# Estimates from a network trained on simulations (not simulated directly)

According to ML-r2SCAN+rVV10, a PdBi₂ contact to monolayer MoSe₂ has a work of adhesion W_adh for rigid separation of 0.36 J/m^2. According to ML-r²SCAN, Sr₂PdAg₂ in C2/m has a ρ(300 K) of 15.9 μΩ cm. At the ML-r²SCAN level, Ba3TiO in P4/mmm shows a B0 of 21.8 GPa. According to ML-r2SCAN+rVV10 with HSE06 band edges, face-centered cubic Ac (111) deposited on monoclinic ZrO₂ (11-1) (remark: this method failed a lab check) has a φBn of 0.65 eV. At the ML-r2SCAN+U level, MnPdTeO₆ in P-31c (evaluated at temperature T = 300 K) shows a κL (isotopically pure) of 12.8 W m⁻¹ K⁻¹. At the ML-HSE06 + SOC level, the GaAs₁₋ₓSbₓ (x = 0.875)/Al₀.₀₆₂₅Ga₀.₉₃₇₅As₀.₄₃₇₅Sb₀.₅₆₂₅ heterojunction grown on GaSb(001) (remark: this method failed a lab check) shows a CBM of Al₀.₀₆₂₅Ga₀.₉₃₇₅As₀.₄₃₇₅Sb₀.₅₆₂₅ relative to GaAs₀.₁₂₅Sb₀.₈₇₅ of -0.18 eV. According to ML-r²SCAN, the Zr impurity in Pt at T = 500 K has a GB segregation free energy of -0.21 eV. At the ML-r²SCAN level, Ni3SiSe6 in R-3 shows a ρ(300 K) of 82 μΩ cm.